| compound | symmetry | system | functional | remark | result |
|---|---|---|---|---|---|
| CeIrH6 | R-3m | interstitial Ir, in the growth that favours it most | ML-r²SCAN with HSE06 band edges | further charges may be stable | formation energy with Fermi level in mid gap 3.54 eV |
| Ge3Si | P-4m2 | interstitial Mg | an ML model of the study of a defect (r²SCAN, against HSE06's band edges) | further charges may be stable | defect's formation energy in mid-gap, under the growth that favours it 2.49 eV |
| monoclinic Sr2NdBiO6 | C2/m | Nd-on-Sr antisite (NdSr), in the growth limit that most favours this defect | ML-r²SCAN with HSE06 band edges | further charges may be stable | formation energy with Fermi level in mid gap -0.25 eV |
| monoclinic LiLa2Se3Cl | P21/m | Se self-interstitial (Se_{i}), in the growth limit that most favours this defect | ML-r²SCAN+rVV10 with HSE06 band edges | further charges may be stable | formation energy with Fermi level in mid gap 1.30 eV |
| Cu2WS4 | I-42m | interstitial H | an ML model of the study of a defect (r²SCAN+rVV10, against HSE06's band edges) | further charges may be stable | defect's formation energy in mid-gap, under the growth that favours it 1.83 eV |
| orthorhombic magnesium selenite | Pnma | Al at the Mg position (AlMg), in the growth limit that most favours this defect | ML-r²SCAN with HSE06 band edges | further charges may be stable | formation energy with Fermi level in mid gap 1.88 eV |
| double perovskite La2ZnPtO6 | - | Cr at the Zn position (CrZn), in the growth limit that most favours this defect | ML-r²SCAN with HSE06 band edges | further charges may be stable | formation energy with Fermi level in mid gap 0.63 eV |
| As4Se4 | P21/c | interstitial Ni | an ML model of the study of a defect (r²SCAN+rVV10, against HSE06's band edges) | further charges may be stable | defect's formation energy in mid-gap, under the growth that favours it 1.38 eV |